Estimated by a model fitted to DFT

{"formula": "P4/mmm MnPt(101) on P63/mmc MoTe2(0001)", "xc": "ML-predicted r2SCAN+rVV10", "remark": "this method failed a lab check: work of separation", "ideal work of separation (W_sep) [J/m^2]": 0.94}